Compound; Functional; Remark; ρ [g/cm³]
SiMgLaON glass (21 at.% Si, 13.7 at.% Mg, 8.1 at.% La, 36 at.% O and 21.2 at.% N); ML-r2SCAN+rVV10; a learned potential made the glass; 3.79
SiAlHfON glass (24.7 at.% Si, 13.4 at.% Al, 2.4 at.% Hf, 29.7 at.% O and 29.7 at.% N); ML-r2SCAN+rVV10; a learned potential made the glass; 3.40
tantalum titanium bismuth oxide glass (Ti/(Ta+Ti+Bi) = 0.36, Bi/(Ta+Ti+Bi) = 0.13); ML-r2SCAN+rVV10; a learned potential made the glass; 6.76
Sb-Se-Ti glass (32 at.% Se and 28 at.% Ti, balance Sb); ML-r2SCAN+rVV10; a learned potential made the glass; 5.41
amorphous Hf91Al9 oxynitride with 11% N; ML-r2SCAN+rVV10; a learned potential made the glass; 9.26
Sb-Te-Se glass (42 at.% Te and 8 at.% Se, balance Sb); ML-r2SCAN+rVV10; a learned potential made the glass; 5.87
Se-Ge-In glass (12 at.% Ge and 3 at.% In, balance Se); ML-r2SCAN+rVV10; a learned potential made the glass; 4.29
boron silicon aluminum sodium oxide glass (Si/(B+Si+Al+Na) = 0.39, Al/(B+Si+Al+Na) = 0.16, Na/(B+Si+Al+Na) = 0.04); ML-r2SCAN+rVV10; a learned potential made the glass; 2.13
amorphous Si45Hf44Ta11 oxide; ML-r2SCAN+rVV10; a learned potential made the glass; 5.72
ZrSiON glass (24.3 at.% Zr, 11.4 at.% Si, 50.2 at.% O and 14.1 at.% N); ML-r2SCAN+rVV10; a learned potential made the glass; 4.65
amorphous Si81Sr15B4 oxynitride with 50% N; ML-r2SCAN+rVV10; a learned potential made the glass; 2.99
amorphous La55Hf45 oxynitride with 39% N; ML-r2SCAN+rVV10; a learned potential made the glass; 7.62
aluminum sodium silicon oxide glass (Na/(Al+Na+Si) = 0.28, Si/(Al+Na+Si) = 0.15); ML-r2SCAN+rVV10; a learned potential made the glass; 2.63
S-Te-Ge glass (25 at.% Te and 5 at.% Ge, balance S); ML-r2SCAN+rVV10; a learned potential made the glass; 3.30
Co-Al glass (9 at.% Al, balance Co); ML-r2SCAN; a learned potential made the glass; 8.33
amorphous Sn54Co34Mg12 oxide; ML-r2SCAN+rVV10; a learned potential made the glass; 6.04
Se-Te-As glass (43 at.% Te and 11 at.% As, balance Se); ML-r2SCAN+rVV10; a learned potential made the glass; 5.06
amorphous Ga34Te49S17; ML-r2SCAN+rVV10; a learned potential made the glass; 4.95
silicon phosphorus oxide glass (P/(Si+P) = 0.37); ML-r2SCAN+rVV10; a learned potential made the glass; 2.35
WYON glass (27 at.% W, 2 at.% Y, 44.7 at.% O and 26.3 at.% N); ML-r2SCAN+rVV10; a learned potential made the glass; 7.34
amorphous Sb oxynitride with 51% N; ML-r2SCAN+rVV10; a learned potential made the glass; 5.70
Hf-Si-Te-O glass (cation ratio Hf:Si:Te = 51:34:15); ML-r2SCAN+rVV10; a learned potential made the glass; 6.15
Te-Sb-S-Ge glass (35 at.% Sb, 6 at.% S and 4 at.% Ge, balance Te); ML-r2SCAN+rVV10; a learned potential made the glass; 5.67
tantalum aluminum lutetium oxide glass (Al/(Ta+Al+Lu) = 0.22, Lu/(Ta+Al+Lu) = 0.06); ML-r2SCAN+rVV10; a learned potential made the glass; 6.96